Predictions of a model fitted to DFT (not simulated directly).

Calculations on RhPd2Zn3 [P4/mmm] with ML-r²SCAN yield a compression modulus of 173 GPa.

Calculations on Co5Cu4Ga [Amm2] with ML-r²SCAN yield a compression modulus of 177 GPa.

Calculations on Mg9Sc16Ti4Ga3 [I4/mmm] with ML-r²SCAN yield a compression modulus of 59 GPa.

With ML-r2SCAN+rVV10, we obtain for monoclinic InGaS [P21/c, monoclinic] a compression modulus of 37.8 GPa.

Calculations on hexagonal CsMo3Te3 [P63/m, hexagonal] with ML-r2SCAN+rVV10 yield a compression modulus of 33.1 GPa.

With ML-GGA-PBEsol, we obtain for monoclinic La6N3SeS2 [C2/m, monoclinic] a compression modulus of 103 GPa.

With ML-r²SCAN, we obtain for Hf2AlGaGe2Rh3 [P4mm] a compression modulus of 171 GPa.

Calculations on rhombohedral Sc4Pt2MnIn [R-3m, rhombohedral] with ML-r²SCAN yield a compression modulus of 104 GPa.